Surrogate-model predictions

Ca3VN3(010)/Na2Te(111) stack; ML-predicted r2SCAN+rVV10; ideal work of separation 0.78 J/m^2
YPt3(110)/CuAl(001) stack; ML-predicted r2SCAN+rVV10; ideal work of separation 4.7 J/m^2
hexagonal NbN(10-10)/PtTe2(0001) stack; ML-predicted r2SCAN+rVV10; ideal work of separation 0.45 J/m^2
YbPd(110)/TaP(001) stack; ML-predicted r2SCAN+rVV10; ideal work of separation 3.12 J/m^2
Ca(111)/LiYF4(101); ML-predicted r2SCAN+rVV10 (remark: this method failed a lab check: a work of adhesion's change between two substrates); ideal work of separation 0.61 J/m^2
TmAu(110)/TeO3(01-12) stack; ML-predicted r2SCAN+rVV10 (remark: this method failed a lab check: work of separation); ideal work of separation 4.91 J/m^2
Fm-3m PbTe(110) on Pm-3m RbCaF3(110); ML-predicted r2SCAN+rVV10; ideal work of separation 0.64 J/m^2
P-6m2 TaN(11-20) on P63mc InN(10-10); ML-predicted r2SCAN+rVV10 (remark: this method failed a lab check: work of separation); ideal work of separation 2.39 J/m^2
CaF2(110)/ZnGeP2(110) stack; ML-predicted r2SCAN+rVV10; ideal work of separation 0.75 J/m^2
GeSb2Te4(0001)/hexagonal ZnS(10-10) [4H polytype] stack; ML-predicted r2SCAN+rVV10; ideal work of separation 0.26 J/m^2
Be(0001)/V2O5(001); ML-predicted r2SCAN+rVV10 (remark: this method failed a lab check: a work of adhesion's change between two substrates); ideal work of separation 2.01 J/m^2
Al(100)/PtSe2(0001) stack; ML-predicted r2SCAN+rVV10; ideal work of separation 0.71 J/m^2
LiPd(10-11)/Ti5Se4(100) stack; ML-predicted r2SCAN+rVV10; ideal work of separation 1.35 J/m^2
P-3m1 Sm2O2S(0001) on Fm-3m Ba2MgWO6(111); ML-predicted r2SCAN+rVV10; ideal work of separation 0.96 J/m^2
MnPt(110)/Cr3C2(101) stack; ML-predicted r2SCAN+rVV10; ideal work of separation 4 J/m^2
ZrRh3(100)/LaCuOS(001) stack; ML-predicted r2SCAN+rVV10 (remark: this method failed a lab check: work of separation); ideal work of separation 2.64 J/m^2
HfRu(111)/GaAs(111)B stack; ML-predicted r2SCAN+rVV10 (remark: this method failed a lab check: work of separation); ideal work of separation 3.35 J/m^2
P42/mnm MgF2(101) on P21/m HfSe3(001); ML-predicted r2SCAN+rVV10; ideal work of separation 0.26 J/m^2
Pt(001)/Ti-terminated Ti2GaC(0001); ML-predicted r2SCAN+rVV10 (remark: this method has passed no lab check, and failed one on pairs that react); ideal work of separation 6.73 J/m^2
Ti4O5(100)/WB2(0001) stack; ML-predicted r2SCAN+rVV10; ideal work of separation 3.7 J/m^2
Fm-3m HoS(100) on Fm-3m TiN(100); ML-predicted r2SCAN+rVV10; ideal work of separation 1.2 J/m^2
MoGe2(101)/La10Si8O3(10-10) stack; ML-predicted r2SCAN+rVV10; ideal work of separation 2.63 J/m^2
Pd(001) on B-ended TiB2(0001) (aluminium diboride structure); ML-predicted r2SCAN+rVV10 (remark: this method has passed no lab check, and failed one on pairs that react); ideal work of separation 4.56 J/m^2
ScPt(110)/AlF3(01-12) stack; ML-predicted r2SCAN+rVV10 (remark: this method failed a lab check: work of separation); ideal work of separation 0.84 J/m^2
CuS(0001)/PdSb2(100) stack; ML-predicted r2SCAN+rVV10; ideal work of separation 0.92 J/m^2
CuAu(101)/NbC(110); ML-predicted r2SCAN+rVV10 (remark: this method has passed no lab check, and failed one on pairs that react); ideal work of separation 3.29 J/m^2
Pd16S7(110)/CoAl(110) stack; ML-predicted r2SCAN+rVV10; ideal work of separation 3.09 J/m^2
TiRu(100)/LaSb(100) stack; ML-predicted r2SCAN+rVV10; ideal work of separation 2.55 J/m^2
MgBe2N2(0001)/rhombohedral Ga2O3(0001) stack; ML-predicted r2SCAN+rVV10; ideal work of separation 2.53 J/m^2
ZrSiS(001)/V2AlC(0001) stack; ML-predicted r2SCAN+rVV10; ideal work of separation 2.95 J/m^2
YRh2(110)/YNiSb(110) stack; ML-predicted r2SCAN+rVV10 (remark: this method failed a lab check: work of separation); ideal work of separation 2.77 J/m^2
DyH2(110)/YF3(010) stack; ML-predicted r2SCAN+rVV10 (remark: this method failed a lab check: work of separation); ideal work of separation 0.79 J/m^2